InAlAs2–a-DyInO3 interface by ML-r²SCAN with hybrid band edges (remark: a learned potential made the glass; this method failed a lab check; 4f levels left out) → electron barrier -0.1 eV
Li2MgHfZrN4 (No. 156) by ML-r2SCAN → electronic permittivity 7.1
KS5 (P-1) by ML-rev-vdW-DF2 → predicted band gap 1.2 eV
Cu host with Sn solute at T = 450 K by ML-r2SCAN → free energy of segregation to grain boundaries -0.6 eV
P63/mmc MoS2(0001) on P21/c La2Si2O7(001) by ML-r²SCAN+rVV10 with HSE06 band edges → valence offset (film less substrate) 1.7 eV
CeHfC2 (R-3m), neutral C vacancy, C-rich by ML-r2SCAN → defect formation energy 0.3 eV
Pt3Ge(112) [I4/mcm]/SrMoO4(001) [I4_1/a] stack by ML-r²SCAN+rVV10 with HSE06 band edges (remark: this method failed a lab check) → electron barrier 1.2 eV
lutetium tantalate (LuTaO4) (No. 88), (112) surface, from the bulk band edges by ML-HSE06 → ionization potential 8.7 eV
Zn2GdP7F24(11-23) (No. 160) by ML-r²SCAN+rVV10 → surface energy 0.1 J/m²
Tl2NpSnS4 (No. 189) by ML-r²SCAN+rVV10 → mean electron mass 5 electron masses
Ni3Ga electrode on a-Al2O3 by ML-r2SCAN (remark: a learned potential made the glass) → unrelaxed work of separation 1.1 J/m²
Ba2CdWO6 (I4/m), (101) surface, from the bulk band edges by ML-r2SCAN → ionization potential 4.3 eV
NbS2 contact to 1L GaSe by ML-r²SCAN+rVV10 → unrelaxed work of separation 0.3 J/m²
amorphous Se58Al33Ag9 by ML-r2SCAN (remark: a learned potential made the glass) → static dielectric constant 11
P63/mmc TaS2(0001) on P63/m Si3N4(10-10) by ML-r²SCAN+rVV10 (remark: this method failed a lab check) → work of separation 0.7 J/m²
Pb2ZnGeO6 (No. 146) by ML-HSE06 → energy of formation -1.2 eV per atom
CaTi5O11 (Cmc21) by ML-HSE06 → predicted band gap 4.2 eV
La2AgPt2 (Immm) by ML-r2SCAN → plasma frequency 3.8 eV
Bi(0001)/Mo2C(101) stack by ML-r²SCAN+rVV10 (remark: this method failed a lab check) → work of separation 1.7 J/m²
La3Pr2S3Br5O2 (No. 146) by ML-HSE06 (remark: 4f levels left out) → predicted band gap 4.1 eV
ordered Sc0.5Ga0.5N (No. 26), vacant Sc site by ML-r²SCAN with HSE06 band edges (remark: further charges may be stable) → transition level above valence band (0/-1) 1.6 eV
ZnPd3 (No. 139) by ML-r2SCAN → bulk modulus 170 GPa
GaAs0.3125P0.5625Sb0.125/Si1−xGex (x = 0.0625) heterostructure on a (001) Ge substrate by ML-HSE06+SOC (remark: this method failed a lab check) → electron barrier from the first layer into the second -0.8 eV
ZnSn2Sb2 (No. 5) by ML-r²SCAN+rVV10 → predicted band gap 0.0 eV
Pt5Ga6Cu (No. 71) by ML-r2SCAN → shear modulus 35 GPa
K3TlSc2S6(20-1) (No. 12) by ML-r2SCAN → surface energy 0.4 J/m²
SrSi4O9(100) (No. 5) by an ML model of the study of adsorption in HSE06 (starting from r²SCAN's structures) → adsorption energy of OH by HSE06 0.6 eV
amorphous Zr0.88Si0.12O0.69N0.88 by ML-r²SCAN with HSE06's shift (remark: a learned potential made the glass; this method failed a lab check) → predicted Tauc gap 3.0 eV
RuAl(110)/W-terminated WC(0001) stack by ML-r²SCAN+rVV10 (remark: this method failed a lab check) → work of separation 5.2 J/m²
Zn3Si4Ag2As7P (No. 2) by ML-r2SCAN → electronic permittivity by r2SCAN 13
La3ZnN (No. 62) by ML-r²SCAN+rVV10 → plasma frequency 1.6 eV
amorphous Si57Y30Al9Mg4 oxide by ML-r2SCAN (remark: a learned potential made the glass) → predicted gap with tail states 4.7 eV